formula, theory, remark, E_form [eV per atom]
amorphous Zr25.3Si8O66.7, ML-r2SCAN+rVV10, a learned potential made the glass, -3.48
amorphous As60Ge13Se27, ML-r2SCAN+rVV10, a learned potential made the glass, 0.03
amorphous Zn31.2Ga8.6Ge5.4O54.9, ML-r2SCAN+rVV10, a learned potential made the glass, -1.68
amorphous Bi37As14Sb17Se32, ML-r2SCAN+rVV10, a learned potential made the glass, -0.13
"amorphous Si0.122B0.8N0.078:H (10 at.% H, 2.647 g/cm3)", ML-r2SCAN+rVV10, a learned potential made the glass, 0.12
"amorphous antimony-selenium-sulfur (16 at.% Sb, 82 at.% Se and 2 at.% S)", ML-r2SCAN+rVV10, a learned potential made the glass, 0.01
amorphous Y60Si40 oxynitride with 33% N, ML-r2SCAN+rVV10, a learned potential made the glass, -2.87
amorphous Ti11.7Zr9Si7.2Al6.5O65.6, ML-r2SCAN+rVV10, a learned potential made the glass, -3.29
"amorphous aluminum-arsenic-tellurium (8 at.% Al, 21 at.% As and 71 at.% Te)", ML-r2SCAN+rVV10, a learned potential made the glass, 0.03
amorphous La61Ni22Si17 oxide, ML-r2SCAN+rVV10, a learned potential made the glass, -3.31
amorphous N62Zn38 oxynitride with 45% N, ML-r2SCAN+rVV10, a learned potential made the glass, -0.95
"amorphous germanium-silicon-antimony (26 at.% Ge, 19 at.% Si and 55 at.% Sb)", ML-r2SCAN+rVV10, a learned potential made the glass, 0.18
amorphous ZTO (Sn:Zn = 90:10), ML-r2SCAN+rVV10, a learned potential made the glass, -1.72
amorphous In47Zn33W11Ga9 oxide, ML-r2SCAN+rVV10, a learned potential made the glass, -1.82
"amorphous indium-antimony-tellurium-selenium (24 at.% In, 27 at.% Sb, 8 at.% Te and 41 at.% Se)", ML-r2SCAN+rVV10, a learned potential made the glass, -0.28
amorphous Bi29.4Al5.5Si4.3O60.9, ML-r2SCAN+rVV10, a learned potential made the glass, -1.78